A fitted model's guesses:

La3GaSe (space group Pnma), (010) surface | ML-r2SCAN+rVV10 | work function: 2.71 eV
Sb2Se3 (2L) | ML-r2SCAN+rVV10 (remark: this method failed a lab check) | work of separation: 0.302 J/m²
amorphous SiO2–GeO2–TiO2–B2O3 (49.5 mol% SiO2, 32.6 mol% GeO2, 12.6 mol% TiO2, 5.3 mol% B2O3) | ML-r2SCAN+rVV10 (remark: a learned potential made the glass) | formation energy: -2.57 eV/atom
K3YOs2O9 (space group P-3m1), (01-12) facet | ML-r2SCAN | adsorption energy of O by r2SCAN: 1.58 eV
SbO(NO4) (space group P212121) | ML-r2SCAN | mean electron effective mass: 0.83 m_e
Ni2PtCl8 (space group I4/m) | ML-r2SCAN+U | predicted band gap: 1.87 eV
CuGaSe2 (110) (I-42d) on a SrHfO3 (010) (Pnma) substrate | ML-r2SCAN+rVV10 (remark: this method failed a lab check) | work of separation: 0.84 J/m²
PrFePO (space group P4/nmm) | ML-PBEsol | phonon-limited resistivity at 300 K: 53 μΩ cm
amorphous As19Ge6Te75 | ML-r2SCAN+D3 (remark: a learned potential made the glass) | predicted gap without tail states: 0.94 eV
amorphous Ga2O3-Al2O3 (molar ratio 61:39) | ML-r2SCAN (remark: a learned potential made the glass) | static dielectric constant: 10.3
SrSm2Al2S7 (space group I212121) | ML-r2SCAN (remark: without LO-TO splitting) | highest zone-center phonon frequency: 497 cm-1
amorphous Fe73B23P4 | ML-r2SCAN (remark: a learned potential made the glass) | formation energy: -0.02 eV/atom
MgAgAu6 (space group P-6m2) | ML-r2SCAN | shear modulus: 24.6 GPa
IrTe2–1L-MoSi2N4 interface | ML-r2SCAN+rVV10 with HSE06 band edges (remark: this method failed a lab check) | electron barrier: 1.37 eV
CuAlP2Se6 (space group R3), H interstitial (H_{i}), in the growth that favours it most | ML-r2SCAN+rVV10 with HSE06 band edges (remark: further charges may be stable) | formation energy with Fermi level in mid gap: 1.40 eV
BaZn(CO3)F2 (space group P63/m), (10-12) facet, from the bulk band edges | ML-r2SCAN | ionization energy: 7.56 eV